Task: estimate the ML-r2SCAN shifted to the HSE06 gap result for Sr2YPO6 (R-3).
Answer: α_dir(589 nm) 0.0 per μm

Q: What does ML-r2SCAN+U shifted to the HSE06 gap give for NaCuNiF6 (P-31c)?
A: The α_dir(589 nm) is 0.1 per μm.